Estimated by a model fitted to DFT

Formula & Method & Remark & Work of separation per unit area [J/m2] \\
\hline
Al(100) [Fm$\bar{3}$m] deposited on MgAl$_2$C$_2$(0001) [P$\bar{3}$m1] & surrogate r2SCAN+rVV10 & this method failed a lab check: work of separation & 1.4 \\
TaN(10$\bar{1}$1) [P$\bar{6}$m2] deposited on Pt$_2$Si(100) [I4/mmm] & surrogate r2SCAN+rVV10 & - & 3.9 \\